Estimates, from a fitted model

Table. ML-estimated static dielectric constant.
La2Ti2SiS9 is 21
Co3Cl8 is 5.4
Eu0.68Sr0.32O is 24
Ca2LaSbO6 is 18
ZnVTiO4(OH) is 17
Yb3HoMn3CrO13 is 21
Hf0.25Zr0.25Ti0.15Sn0.25Te0.1O2 is 34
Gd3Ru2ClO8 is 16